Neural-network predictions for known or invented materials

Calculations on Hf2TiSi4PdO16 [P-1, #2] (300 K) with ML-r2SCAN+rVV10 yield an isotopically pure lattice thermal conductivity of 7.7 W/(m K).
With ML-r2SCAN+rVV10, we obtain for Cs2K3BaP3Au2 [R3m] an estimated band gap of 0.84 eV.
Calculations on In0.4375Al0.375Ga0.1875As/AlP on InP(001) with ML-HSE06 with spin–orbit coupling (remark: this method failed a lab check) yield an electron barrier from the first layer into the second of -0.13 eV.
With ML-r2SCAN+U, we obtain for Ca4Al3CrSiBO14 [P1, #1] a formation energy of -3.18 eV/atom.
Calculations on TaInSi [P4/nmm, #129] with ML-r²SCAN yield a plasma frequency of 4.62 eV.
With ML-r²SCAN, we obtain for the (010) facet of PrCu4SiGe [Cmmm, #65] a work function of 3.63 eV.
Calculations on Ti(0001)/Mo2C(101) with ML-r2SCAN+rVV10 (remark: this method failed a lab check) yield a work of separation of 5.29 J/m².
With ML-r2SCAN, quasi-harmonic to first order, we obtain for FeAs [Pnma, #62] a mean linear thermal expansion at 300 K by r2SCAN of 12.3 10⁻⁶/K.
Calculations on RbBaIn6Ge6As6 [P-6m2, #187] with ML-r²SCAN yield a shear modulus of 24.8 GPa.
With ML-r²SCAN, we obtain for Ti4PtSi2B4 [Cmmm] a shear modulus of 145 GPa.
Calculations on La2Cu2Se2SO [Pc, #7] with ML-r2SCAN+D4 yield a shear modulus of 36.2 GPa.
Calculations on ML MoSSe (Se side down) supported on V(110) with ML-r2SCAN+rVV10 with HSE06 band edges (remark: this method failed a lab check) yield an electron barrier of 0.97 eV.